Machine-learning estimates, not calculations

fcc Au(110) on a tetragonal ZrAl3(101) substrate was studied in ML-estimated r²SCAN+rVV10, where its work of separation (WoS) equals 3.47 J/m².

Within ML-estimated r²SCAN+rVV10, monoclinic Pt3Si(110) on a tetragonal SrCu2O2(100) substrate (remark: this method failed a lab check: work of separation) is found to have a work of separation (WoS) of 1.92 J/m².

Within ML-estimated r²SCAN+rVV10, Pnma SrRuO3(010) on Pm-3m BaMoO3(110) is found to have a work of separation (WoS) of 1.45 J/m².

CsCl-type TmTl(111) on a rhombohedral B6P(0001) substrate was studied in ML-estimated r²SCAN+rVV10 (remark: this method failed a lab check: work of separation), where its work of separation (WoS) equals 2.95 J/m².

Within ML-estimated r²SCAN+rVV10, Ta(110) on TiAl-terminated antiperovskite-structured Ti3AlC(001) (remark: this method has passed no lab check, and failed one on pairs that react) is found to have an interfacial cleavage energy of 3.58 J/m².

Within ML-estimated r²SCAN+rVV10, P-3m1 HfS2(0001) on P63/mmc K3Bi(0001) is found to have a work of separation (WoS) of 0.64 J/m².

P-3m1 MgAl2C2(10-11) on I-42d MgGeAs2(110) was studied in ML-estimated r²SCAN+rVV10, where its work of separation (WoS) equals 1 J/m².

Within ML-estimated r²SCAN+rVV10, bcc Nb(110) on a cubic PtSn2(111) substrate is found to have a work of separation (WoS) of 2.44 J/m².

rhombohedral Ti2O3(01-12) on a SiC(110) (F-43m) substrate was studied in ML-estimated r²SCAN+rVV10 (remark: this method failed a lab check: work of separation), where its work of separation (WoS) equals 2.35 J/m².

tetragonal ZnSnAs2(110) on a cubic BaTe(100) substrate was studied in ML-estimated r²SCAN+rVV10, where its work of separation (WoS) equals 0.42 J/m².

Within ML-estimated r²SCAN+rVV10, cubic RuGe(100) on a tetragonal CdZnTe2(100) [zincblende (110)] substrate is found to have a work of separation (WoS) of 0.97 J/m².

Within ML-estimated r²SCAN+rVV10, tetragonal MgF2(110) on a cubic Ar(111) substrate is found to have a work of separation (WoS) of 0.14 J/m².

Fm-3m Co2FeSi(110) on I-42d AgGaS2(101) was studied in ML-estimated r²SCAN+rVV10 (remark: this method failed a lab check: work of separation), where its work of separation (WoS) equals 1.71 J/m².

TaN(10-10) (P-6m2) on a pyrite-type PdSb2(100) substrate was studied in ML-estimated r²SCAN+rVV10, where its work of separation (WoS) equals 0.79 J/m².

P-3m1 PtTe2(0001) on I4/m Ga2Te5(100) was studied in ML-estimated r²SCAN+rVV10 (remark: this method failed a lab check: work of separation), where its work of separation (WoS) equals 0.29 J/m².

Within ML-estimated r²SCAN+rVV10, Zr(0001) on Mo2N(101) (anti-anatase structure) (remark: this method has passed no lab check, and failed one on pairs that react) is found to have an interfacial cleavage energy of 4.76 J/m².

orthorhombic LaOS(111) on an orthorhombic TlAgTe(100) substrate was studied in ML-estimated r²SCAN+rVV10, where its work of separation (WoS) equals 0.62 J/m².

R-3c TeO3(01-12) on Pnma ScAlO3(001) was studied in ML-estimated r²SCAN+rVV10, where its work of separation (WoS) equals 2.76 J/m².

Im-3m Li(100) on I4/mmm Mn3Ga(001) was studied in ML-estimated r²SCAN+rVV10, where its work of separation (WoS) equals 1.96 J/m².

bcc W(100) on an orthorhombic PdGe(111) substrate was studied in ML-estimated r²SCAN+rVV10, where its work of separation (WoS) equals 4.17 J/m².

tetragonal Zr2Ni(110) on a tetragonal SnO(001) substrate was studied in ML-estimated r²SCAN+rVV10 (remark: this method failed a lab check: work of separation), where its work of separation (WoS) equals 1.53 J/m².

cubic Pd16S7(110) on a bcc Ta(110) substrate was studied in ML-estimated r²SCAN+rVV10, where its work of separation (WoS) equals 4.47 J/m².

Within ML-estimated r²SCAN+rVV10, cubic SrZrO3(100) on a tetragonal Sr4As2O(001) substrate is found to have a work of separation (WoS) of 1.34 J/m².

hexagonal AlB2(0001) on a cubic Rb2Te(111) substrate was studied in ML-estimated r²SCAN+rVV10 (remark: this method failed a lab check: work of separation), where its work of separation (WoS) equals 0.37 J/m².